Estimated by a model fitted to DFT

Task: estimate the surrogate r²SCAN+rVV10 result for the hexagonal ZnO(10-10)/rhombohedral RbSmSe2(10-11) interface.
Answer: work of separation 0.65 J/m²

Q: What does surrogate r²SCAN+rVV10 give for the tetragonal YB4(110)/rhombohedral RbLuS2(0001) interface (remark: this method failed a lab check: work of separation)?
A: The work of separation is 0.68 J/m².

Task: estimate the surrogate r²SCAN+rVV10 result for the cubic LuMg(100)/hexagonal CrSb(10-10) interface.
Answer: work of separation 2.52 J/m²

Q: What does surrogate r²SCAN+rVV10 give for the cubic MgAg(100)/cubic SnTe(110) interface (remark: this method failed a lab check: work of separation)?
A: The work of separation is 1.01 J/m².

Q: What does surrogate r²SCAN+rVV10 give for Si-terminated La2SiO5(010) with an Ir(111) overlayer (remark: this method failed a lab check: a work of adhesion's change between two substrates)?
A: The work of separation is 1.07 J/m².

Task: estimate the surrogate r²SCAN+rVV10 result for the orthorhombic ZrPtGe(101)/orthorhombic Cr3C(011) interface.
Answer: work of separation 3.96 J/m²

Task: estimate the surrogate r²SCAN+rVV10 result for the hexagonal BaNiO3(11-20)/rhombohedral SrCN2(11-20) interface.
Answer: work of separation 0.85 J/m²

Task: estimate the surrogate r²SCAN+rVV10 result for the cubic K(110)/tetragonal W2B(211) interface.
Answer: work of separation 1.19 J/m²

Q: What does surrogate r²SCAN+rVV10 give for the hexagonal MgB2(10-11)/tetragonal HgCdTe2(100) [zincblende (110)] interface (remark: this method failed a lab check: work of separation)?
A: The work of separation is 0.91 J/m².

Q: What does surrogate r²SCAN+rVV10 give for the cubic YMg(111)/orthorhombic SrSi6N8(010) interface (remark: this method failed a lab check: work of separation)?
A: The work of separation is 2.31 J/m².

Task: estimate the surrogate r²SCAN+rVV10 result for Pd(111) on TiSi2(111) (C54 structure) (remark: this method has passed no lab check, and failed one on pairs that react).
Answer: work of separation 3.97 J/m²

Q: What does surrogate r²SCAN+rVV10 give for the cubic PtP2(100)/rhombohedral Ba2NF(10-14) interface?
A: The work of separation is 2.12 J/m².